Surrogate-model predictions

ML-estimated r2SCAN+rVV10 predicts that SnO2-terminated cubic perovskite-structured BaSnO3(001) covered by Cu(111) (remark: this method failed a lab check: a work of adhesion's change between two substrates) has a work of separation of 1.5 J/m². ML-estimated r2SCAN+rVV10 gives the ZrSiO4(100) [I4_1/amd]/YBO3(100) [Cmcm] interface a work of separation of 1 J/m². ML-estimated r2SCAN+rVV10 gives Pm-3m LiTl(110) on Pm-3m ScPd3(110) a work of separation of 2.6 J/m². ML-estimated r2SCAN+rVV10 predicts that rhombohedral trifluoride-structured AlF3(01−12) covered by V(110) (remark: this method failed a lab check: a work of adhesion's change between two substrates) has a work of separation of 1 J/m². ML-estimated r2SCAN+rVV10 gives the LaRh2(100) [Fd-3m]/LaAlO3(100) [Pm-3m] interface (remark: this method failed a lab check: work of separation) a work of separation of 2.1 J/m². ML-estimated r2SCAN+rVV10 gives P21212 Pd7Se4(100) on P4/nmm HfSiS(001) a work of separation of 1.1 J/m². ML-estimated r2SCAN+rVV10 gives the WC(11-20) [P-6m2]/HfO2(100) [P4_2/nmc] interface (remark: this method failed a lab check: work of separation) a work of separation of 2.5 J/m². ML-estimated r2SCAN+rVV10 predicts that Pm-3m Ti3AlN(110) on Fm-3m NdTe(100) has a work of separation of 2.2 J/m². ML-estimated r2SCAN+rVV10 predicts that the BaCO3(001) [Pnma]/KLaTe2(11-20) [R-3m] interface has a work of separation of 0.5 J/m². ML-estimated r2SCAN+rVV10 predicts that the ScPd3(111) [Pm-3m]/WN(0001) [P-6m2] interface has a work of separation of 5 J/m². ML-estimated r2SCAN+rVV10 predicts that the SrZn2As2(0001) [P-3m1]/Ba2Bi2O5(10-1) [P2_1/c] interface has a work of separation of 0.8 J/m². ML-estimated r2SCAN+rVV10 gives the KPrTe2(0001) [R-3m]/C(111) [Fd-3m] interface a work of separation of 1 J/m². ML-estimated r2SCAN+rVV10 predicts that the CuAl(001) [C2/m]/LaScO3(001) [Pnma] interface (remark: this method failed a lab check: work of separation) has a work of separation of 1.6 J/m². ML-estimated r2SCAN+rVV10 predicts that B-type pentoxide-structured Ta2O5(111) covered by Ti(0001) (remark: this method failed a lab check: a work of adhesion's change between two substrates) has a work of separation of 3.2 J/m². ML-estimated r2SCAN+rVV10 predicts that the W(111) [Pm-3n]/RbSmS2(0001) [R-3m] interface (remark: this method failed a lab check: work of separation) has a work of separation of 0.5 J/m². ML-estimated r2SCAN+rVV10 gives the GeTe(111) [Fm-3m]/CaMg2As2(0001) [P-3m1] interface a work of separation of 0.7 J/m². ML-estimated r2SCAN+rVV10 predicts that the NdGa2(0001) [P6/mmm]/Pd3B(010) [Pnma] interface has a work of separation of 3.4 J/m². ML-estimated r2SCAN+rVV10 gives the BaHCl(001) [P4/nmm]/NaCl(100) [Fm-3m] interface a work of separation of 0.2 J/m². ML-estimated r2SCAN+rVV10 gives Pm-3m MgPd(110) on Im-3m Ta(100) a work of separation of 3.1 J/m². ML-estimated r2SCAN+rVV10 predicts that P63/mcm Ti5Si3(10-10) on I4/mmm TaNi2(001) has a work of separation of 4.6 J/m². ML-estimated r2SCAN+rVV10 gives ζ-Fe2N-structured W2C(111) covered by Fe(110) (remark: this method has passed no lab check, and failed one on pairs that react) a work of separation of 4.2 J/m². ML-estimated r2SCAN+rVV10 predicts that the Au(111) [Fm-3m]/Co2MnAl(100) [Fm-3m] interface has a work of separation of 3.4 J/m².